Learned estimates of DFT results for real and hypothetical materials (not first-principles results).

At the ML model of the study of a defect (r2SCAN, against HSE06's band edges) level, Cl on Se's site in MgZnSe2 in I-42d (remark: further charges may be stable) shows a defect formation energy E_f (EF at midgap, most favorable chemical potentials) of 0.34 eV. According to ML-r2SCAN with HSE06 band edges, a F substitutional on O (FO) in Lu2Ti2O7 in Fd-3m, cubic (in the growth that favours it most) (remark: further charges may be stable) has a formation energy ΔEf with the Fermi level at the center of the bandgap of -0.96 eV. At the ML-r2SCAN with HSE06 band edges level, a Mg substitutional on Al (MgAl) in AgCd2AlS4 in I-42m, tetragonal (in the growth that favours it most) (remark: further charges may be stable) shows a formation energy ΔEf with the Fermi level at the center of the bandgap of 0.56 eV. According to ML-r2SCAN with HSE06 band edges, an O substitutional on P (OP) in Ca3Al2P4 in C2/c, monoclinic (in the growth that favours it most) (remark: further charges may be stable) has a formation energy ΔEf with the Fermi level at the center of the bandgap of 1.14 eV. According to ML-r2SCAN+rVV10 with HSE06 band edges, F on S's site in Na2FeS2 in Ibam (in the growth that favours it most) (remark: further charges may be stable) has a formation energy ΔEf with the Fermi level at the center of the bandgap of 1.88 eV. At the ML model of the study of a defect (r2SCAN+rVV10, against HSE06's band edges) level, a Ta substitutional on Sn (TaSn) in ordered Sn0.125Ge0.875Te in R3m, rhombohedral (remark: further charges may be stable) shows a defect formation energy E_f (EF at midgap, most favorable chemical potentials) of 1.60 eV. According to ML-r2SCAN+rVV10 with HSE06 band edges, a vacancy on the Hf sublattice (VHf) in ordered Hf0.75Ti0.25S2 in R-3m, rhombohedral (in the growth that favours it most) (remark: further charges may be stable) has a formation energy ΔEf with the Fermi level at the center of the bandgap of 2.97 eV. According to an ML model of the study of a defect (r2SCAN, against HSE06's band edges, with one trapped carrier's self-interaction removed), Al on Be's site in KBe2GaTe4 in Pc (remark: further charges may be stable) has a defect formation energy E_f (EF at midgap, most favorable chemical potentials) of 0.54 eV. According to ML-r2SCAN with HSE06 band edges, an Au substitutional on S (AuS) in Cu2CdSnS4 in I-42m, tetragonal (in the growth that favours it most) (remark: further charges may be stable) has a formation energy ΔEf with the Fermi level at the center of the bandgap of 1.45 eV. According to ML-r2SCAN+rVV10 with HSE06 band edges, a vacancy on the S sublattice (VS) in Ca3P2S8 in P-3m1, trigonal (in the growth that favours it most) (remark: further charges may be stable) has a formation energy ΔEf with the Fermi level at the center of the bandgap of 1.03 eV. According to ML-r2SCAN with HSE06 band edges, a S substitutional on O (SO) in lithiowodginite (LiTa3O8) (in the growth that favours it most) (remark: further charges may be stable) has a formation energy ΔEf with the Fermi level at the center of the bandgap of 1.03 eV. At the ML-r2SCAN with HSE06 band edges level, an Ir substitutional on O (IrO) in BaBi2O4 in Pnma, orthorhombic (in the growth that favours it most) (remark: further charges may be stable) shows a formation energy ΔEf with the Fermi level at the center of the bandgap of 3.74 eV. At the ML-r2SCAN+rVV10 with HSE06 band edges level, a S substitutional on As (SAs) in BaGe2As2 in P4_2mc, tetragonal (in the growth that favours it most) (remark: further charges may be stable) shows a formation energy ΔEf with the Fermi level at the center of the bandgap of 1.38 eV. According to ML-r2SCAN+rVV10 with HSE06 band edges, antisite Pb on the Sr sublattice (PbSr) in Sr7SnPb2Se10 in P-31c, trigonal (in the growth that favours it most) (remark: further charges may be stable) has a formation energy ΔEf with the Fermi level at the center of the bandgap of 0.03 eV. According to ML-r2SCAN+rVV10 with HSE06 band edges, a vacancy on the O sublattice (VO) in C28H24O4S4 in P-1, triclinic (in the growth that favours it most) (remark: further charges may be stable) has a formation energy ΔEf with the Fermi level at the center of the bandgap of 0.72 eV. According to ML-r2SCAN with HSE06 band edges, a Nd substitutional on Hf (NdHf) in hafnon (HfSiO4) (in the growth that favours it most) (remark: further charges may be stable) has a formation energy ΔEf with the Fermi level at the center of the bandgap of 0.13 eV. At the ML-r2SCAN with HSE06 band edges level, a Si substitutional on Ga (SiGa) in ordered Sc0.125Ga0.875N in Cm, monoclinic (in the growth that favours it most) (remark: further charges may be stable) shows a formation energy ΔEf with the Fermi level at the center of the bandgap of -0.75 eV. At the ML model of the study of a defect (r2SCAN, against HSE06's band edges) level, the H interstitial (H_{i}) in W2O3(BO3)2 in R32, rhombohedral (remark: further charges may be stable) shows a defect formation energy E_f (EF at midgap, most favorable chemical potentials) of -0.82 eV. According to an ML model of the study of a defect (r2SCAN+rVV10, against HSE06's band edges), a Ge substitutional on As (GeAs) in Sb3AsS6 in Pmc2_1, orthorhombic (remark: further charges may be stable) has a defect formation energy E_f (EF at midgap, most favorable chemical potentials) of 0.47 eV. At the ML-r2SCAN+rVV10 with HSE06 band edges level, a Ga substitutional on Na (GaNa) in Na2In2Se3S in C2, monoclinic (in the growth that favours it most) (remark: further charges may be stable) shows a formation energy ΔEf with the Fermi level at the center of the bandgap of 0.86 eV. According to ML-r2SCAN+rVV10 with HSE06 band edges, a vacancy on the Te sublattice (VTe) in Li2Ga2Te3Se in C2, monoclinic (in the growth that favours it most) (remark: further charges may be stable) has a formation energy ΔEf with the Fermi level at the center of the bandgap of 2.03 eV. At the ML model of the study of a defect (r2SCAN+rVV10, against HSE06's band edges, with one trapped carrier's self-interaction removed) level, Cl on Se's site in Al2Se3 in P21/c (remark: further charges may be stable) shows a defect formation energy E_f (EF at midgap, most favorable chemical potentials) of 0.80 eV. According to an ML model of the study of a defect (r2SCAN+rVV10, against HSE06's band edges), the Cl interstitial (Cl_{i}) in AgIn3Sb2Te2 in P-4m2, tetragonal (remark: further charges may be stable) has a defect formation energy E_f (EF at midgap, most favorable chemical potentials) of 1.75 eV. According to ML-r2SCAN with HSE06 band edges, Al on Mg's site in MgAl2GeAs4 in I-42m (in the growth that favours it most) (remark: further charges may be stable) has a formation energy ΔEf with the Fermi level at the center of the bandgap of 0.16 eV. According to an ML model of the study of a defect (r2SCAN, against HSE06's band edges, with one trapped carrier's self-interaction removed), a P substitutional on Se (PSe) in CdBe2Se3 in Fdd2, orthorhombic (remark: further charges may be stable) has a defect formation energy E_f (EF at midgap, most favorable chemical potentials) of 0.35 eV. At the ML-r2SCAN with HSE06 band edges level, a F substitutional on O (FO) in Ca2ZnO3 in Cmc2_1, orthorhombic (in the growth that favours it most) (remark: further charges may be stable) shows a formation energy ΔEf with the Fermi level at the center of the bandgap of -0.14 eV. According to ML-r2SCAN with HSE06 band edges, a Br substitutional on O (BrO) in ScAsO4 in I4_1/amd, tetragonal (in the growth that favours it most) (remark: further charges may be stable) has a formation energy ΔEf with the Fermi level at the center of the bandgap of 3.13 eV. According to ML-r2SCAN+rVV10 with HSE06 band edges, the H interstitial (H_{i}) in Cu2CdGeTe4 in I-42m, tetragonal (in the growth that favours it most) (remark: further charges may be stable) has a formation energy ΔEf with the Fermi level at the center of the bandgap of 1.74 eV. At the ML-r2SCAN with HSE06 band edges level, a W substitutional on Mo (WMo) in MoB2O6 in P222_1, orthorhombic (in the growth that favours it most) (remark: further charges may be stable) shows a formation energy ΔEf with the Fermi level at the center of the bandgap of 0.63 eV. At the ML-r2SCAN with HSE06 band edges level, a vacancy on the Ho sublattice (VHo) in fergusonite HoNbO4 (in the growth that favours it most) (remark: further charges may be stable) shows a formation energy ΔEf with the Fermi level at the center of the bandgap of 2.31 eV. According to ML-r2SCAN+rVV10 with HSE06 band edges, the N self-interstitial (N_{i}) in NaLa4GeTe3N3 in C2, monoclinic (in the growth that favours it most) (remark: further charges may be stable) has a formation energy ΔEf with the Fermi level at the center of the bandgap of 1.91 eV. According to ML-r2SCAN with HSE06 band edges, Al on B's site in CsNbB2O6 in Pmn21 (in the growth that favours it most) (remark: further charges may be stable) has a formation energy ΔEf with the Fermi level at the center of the bandgap of 0.98 eV.